Machine-learning estimates for possibly hypothetical materials (not simulated directly):

Calculations on Mn9Fe4Pd3O32 in P-1 with ML-HSE06 yield a predicted band gap of 1.7 eV. Calculations on Br on Se's site in Ag2CdGeSe4 in I-42m with ML-HSE06 (remark: further charges may be stable) yield a transition level above valence band (+1/0) of 0.8 eV. Calculations on Al4VO7 in Cmcm with ML-r2SCAN+U yield a predicted band gap of 1.8 eV. With ML-r2SCAN+rVV10 with HSE06 band edges, we obtain for P-4m2 AlGaAs2(100) [zincblende (110)] on R-3m Ba3As2O8(01-12) a valence offset (film less substrate) of 3.8 eV. Calculations on a film of P-3m1 Ba5Ta4O15(0001) on P63mc CdSe(0001)A with ML-r2SCAN+rVV10 (remark: this method failed a lab check) yield a work of separation of 0.6 J/m². With ML-r2SCAN with HSE06 band edges, we obtain for a S monovacancy in Ag2GaBS4 in I-4 (under the most favorable growth conditions for the defect) (remark: further charges may be stable) a formation energy with Fermi level in mid gap of 1.8 eV. With ML-r2SCAN+rVV10, we obtain for the Ga_In–In_Ga double antisite in ordered In0.75Ga0.25As in P-43m (charge: 0) an energy to exchange two nearby atoms of -0.1 eV. With ML-r2SCAN, we obtain for N solute in Cu at 800 K a free energy of segregation to grain boundaries of -0.6 eV. With ML-r2SCAN, we obtain for the Sn3Ca–a-SiO2 interface (remark: a learned potential made the glass; this method failed a lab check) an effective work function of 3.4 eV. Calculations on 70TiO2–30HfO2 glass (mol%) with ML-r2SCAN+rVV10 (remark: a learned potential made the glass) yield a Young's modulus of 131 GPa. With ML-r2SCAN, we obtain for Si2P2S6 in Pc a static permittivity of 7. Calculations on the Pr self-interstitial in PrOI in P4/nmm with ML-DD-RSH-CAM (remark: further charges may be stable; 4f levels left out) yield a transition level above valence band (+1/0) of 3.7 eV.